# A fitted model's guesses for materials that may not exist

Compound & Space group & Theory & Remark & Result \\
\hline
InP/InAs0.5625P0.4375 on GaSb(001) & - & ML-HSE06+SOC & this method failed a lab check & hole barrier from the first layer into the second -0.14 eV \\
AlGe4As2Se4 & No. 2 & ML-r2SCAN+rVV10 & without LO-TO splitting & highest zone-center phonon frequency 390 cm⁻¹ \\